Neural-network predictions.

Formula	Space group	Case	Functional	Remark	Result
Ga(010)/HfO2(001) (baddeleyite structure)	-	-	ML-r2SCAN+rVV10 with HSE06 band edges	-	n-type Schottky barrier height 1.5 eV
KAgMn2Ge2O12	Cc	-	ML-r2SCAN+U	-	shear modulus 41 GPa
orthorhombic Nd2O4Sr	Pnma	neutral vacancy on the neodymium sublattice, in the neodymium-rich limit	ML-r²SCAN	-	formation energy 12.2 eV
a-Ti55Sb18Te27 (at.%)	-	-	ML-r2SCAN with HSE06's shift	a learned potential made the glass; this method failed a lab check	predicted Tauc-plot optical bandgap 2.1 eV
Hf5Nb2Te2S9	P4/m	-	ML-HSE06	-	predicted band-gap energy 0.0 eV
monolayer PtS2 on NbN(100)	-	-	ML-r2SCAN+rVV10	-	unrelaxed W_sep 2.0 J/m^2
monoclinic C18Li12Na6O	C2/c	-	ML-r2SCAN+rVV10	-	effective mass of electrons 0.8 mₑ
orthorhombic CuGeS3	Pmma	-	ML-r2SCAN+rVV10	without LO-TO splitting	top zone-centre optical mode 433 cm⁻¹